{"compound": "ScGa3B4O12", "space_group": "R32, #155", "method": "ML-r2SCAN", "abs(dh) [pC/N]": 0.00}
{"compound": "Ga4LaSb5", "space_group": "I-4, #82", "method": "ML-r2SCAN", "DOS at EF [per eV per atom]": 0.0383}